Estimates for ideal, clean interfaces

## monoclinic MnPS3 (001)/tetragonal TbVO4 (110) interface
surrogate r2SCAN+rVV10 results
W_sep: 0.37 J/m^2

## cubic Na (110)/tetragonal NbP (101) interface
surrogate r2SCAN+rVV10 results
W_sep: 1.71 J/m^2

## P6/mmm YGa2(0001) on Fm-3m Al(110)
surrogate r2SCAN+rVV10 results
W_sep: 2.21 J/m^2

## Pt (001) coating on fluorite-structured CdF2 (110)
surrogate r2SCAN+rVV10 results
remark: this method failed a lab check: a work of adhesion's change between two substrates
W_sep: 1.07 J/m^2